formula	space group	case	theory	remark	result
I41/a ZrGeO4(001) on Fm-3m CaO(100)	-	-	ML-r2SCAN+rVV10 with HSE06 band edges	-	valence band offset (ZrGeO4 relative to CaO) -1.7 eV
K6Be3V2HgO12	P-1	-	ML-r2SCAN	-	predicted band-gap energy 3.1 eV
RuTeSe	#43	-	ML-r2SCAN	-	effective mass of electrons 0.7 m_e
Na2CoNiAl4Ge2	I4/mmm	-	ML-r2SCAN, quasi-harmonic to first order	-	mean linear thermal expansion coefficient at 300 K from r2SCAN 18 ×10⁻⁶ K⁻¹
GeSb2	#4	point defect H_{i}	an ML model of the study of a defect (r2SCAN+rVV10, against HSE06's band edges)	further charges may be stable	E_form (mid-gap Fermi level, growth conditions favoring the defect) 1.5 eV
amorphous Co72Fe17Pd11	-	-	ML-r2SCAN	a learned potential made the glass	gravimetric density 9.0 g/cm³
Ti2P2N	#164	-	ML-r2SCAN	-	ρ(300 K) 34 uOhm cm
AuCrNi14O24	#1	-	ML-r2SCANh	-	formation energy -1.1 eV/atom